Learned estimates of DFT results.

C11H15LaO10 in P-1, triclinic, O_i | ML-r²SCAN with HSE06 band edges (remark: further charges may be stable) | (+1/0) CTL above the VBM 0.9 eV
Cs2CoBr2F2 in Cmmm, orthorhombic | ML-r²SCAN+rVV10 | effective mass (holes) 6 m_e
SrZrO3/LaIn0.25Sc0.75O3 grown on LaScO3(001) | an ML model of a dielectric-dependent hybrid with spin–orbit coupling (remark: this method failed a lab check) | barrier height for holes going from SrZrO3 to LaSc0.75In0.25O3 -0.5 eV
Ta2H4Pd2Se8O33 in R3c, rhombohedral, (11-20) face, from the bulk band edges | ML-r²SCAN+rVV10 | ionisation energy 8.6 eV